Estimates from a network trained on simulations for known or invented materials:

Task: estimate the ML-r²SCAN result for a neutral vacancy on the S sublattice in AlZnPS in R3m (S-rich).
Answer: defect formation energy 4.28 eV

Task: estimate the ML-r²SCAN result for a neutral S vacancy in Te3SiS3 in Cm (S-rich).
Answer: defect formation energy 1.03 eV

Q: What does ML-r²SCAN give for a neutral vacancy on the In sublattice in InSc2N in Cmcm (In-rich)?
A: The defect formation energy is 1.70 eV.

Q: What does ML-r²SCAN give for a neutral vacancy on the Se sublattice in NiBiSe in P213 (Se-rich)?
A: The defect formation energy is 1.99 eV.

Q: What does ML-r²SCAN give for a neutral vacancy on the Sc sublattice in AuSc5Sb2 in Pbam (Sc-rich)?
A: The defect formation energy is 1.27 eV.

Task: estimate the ML-r²SCAN result for a neutral vacancy on the Cu sublattice in CuIrSm in Imma (Cu-rich).
Answer: defect formation energy 1.28 eV

Q: What does ML-r²SCAN give for a neutral vacancy on the N sublattice in TaZrN3 in R3c (N-rich)?
A: The defect formation energy is 3.35 eV.

Task: estimate the ML-r²SCAN+rVV10 result for a neutral vacancy on the Zn sublattice in ZnIrAs in Pmn21 (Zn-rich).
Answer: defect formation energy 1.18 eV

Q: What does ML-r²SCAN give for a neutral vacancy on the Nb sublattice in niobium diselenide in C2/m (Nb-rich)?
A: The defect formation energy is 3.98 eV.

Q: What does ML-r²SCAN give for a neutral vacancy on the O sublattice in BeGeO3 in Cmcm (O-rich)?
A: The defect formation energy is 4.62 eV.

Q: What does ML-r²SCAN+rVV10 give for a neutral vacancy on the S sublattice in Nd2Ba3Se2S4 in Immm (S-rich)?
A: The defect formation energy is 4.74 eV.

Q: What does ML-r²SCAN give for a neutral vacancy on the S sublattice in Al5AsS4 in Immm (S-rich)?
A: The defect formation energy is 2.98 eV.

Q: What does ML-r²SCAN give for a neutral vacancy on the N sublattice in Nb2LaN4 in Cmcm (N-rich)?
A: The defect formation energy is 2.33 eV.

Task: estimate the ML-r²SCAN result for a neutral vacancy on the N sublattice in GaMg3N in Pm-3m (N-rich).
Answer: defect formation energy 2.89 eV

Task: estimate the ML-GGA-PBEsol result for a neutral vacancy on the Mg sublattice in Be3Ag21Mg8 in R3m (Mg-rich).
Answer: defect formation energy 1.22 eV

Task: estimate the ML-r²SCAN result for a neutral N vacancy in Sc2TaN3 in P63/mmc (N-rich).
Answer: defect formation energy 4.35 eV

Task: estimate the ML-r²SCAN result for a neutral vacancy on the O sublattice in MoEu2KO6 in C2/m (O-rich).
Answer: defect formation energy 3.84 eV

Q: What does ML-r²SCAN give for a neutral vacancy on the Ge sublattice in Cu2InSc2Ge in P3 (Ge-rich)?
A: The defect formation energy is 2.89 eV.

Q: What does ML-r²SCAN give for a neutral vacancy on the Ca sublattice in InCuCaF7 in C2/c (Ca-rich)?
A: The defect formation energy is 12.24 eV.

Q: What does ML-r²SCAN give for a neutral vacancy on the P sublattice in cesium difluorophosphate in Pnma (P-rich)?
A: The defect formation energy is 11.13 eV.

Task: estimate the ML-HSE result for a neutral vacancy on the O sublattice in HgNiSi2O6 in C2/c (O-rich).
Answer: defect formation energy 3.59 eV

Q: What does ML-r²SCAN give for a neutral vacancy on the Pd sublattice in Ga2PdMn in P21 (Pd-rich)?
A: The defect formation energy is 1.65 eV.

Q: What does ML-r²SCAN+rVV10 give for a neutral Se vacancy in ZnCd3Se4 in Pmn21 (Se-rich)?
A: The defect formation energy is 2.90 eV.

Task: estimate the ML-r²SCAN result for a neutral vacancy on the N sublattice in GaSc2N3 in Imm2 (N-rich).
Answer: defect formation energy 2.48 eV